Estimates, from a fitted model

For each compound: ML-estimated band gap energy [eV]; ML-estimated formation enthalpy per atom [eV per atom]; ML-estimated linear thermal expansion coefficient [ppm/°C]
Mg2.9Ca0.1N2: 3.03, -0.9, 11.3
Bi2S5Zr: 1.24, -0.9, 13.6
Zn0.4Mg0.6Ga2O4: 4.84, -2.4, 7.5
RbRhCO3F: 2.82, -1.7, 19.7
Bi0.4Eu0.6SeI: 1.08, -1.2, 18.6
Yb3NbFe4O13: 2.37, -2.7, 7.6
Al2Si0.8Pt0.2O5: 5.37, -3.2, 6.2
Bi2Cs2GeS6: 1.82, -0.76, 22.6
CoH6SeO6: 3.71, -1.0, 23.4
CsHgLaS3: 3.15, -1.5, 16.8
HoLiSe2 (#166): 2.78, -1.9, 17.4
AsCsEuSe3: 1.51, -1.3, 22.1
K4SnSe0.01S3.99: 2.83, -1.3, 28.3
InHg4As4.16Br1.84: 1.41, -0.24, 19.9
PSbPbO4: 3.29, -1.8, 14.9
LiAuOF2: 2.82, -1.5, 22.6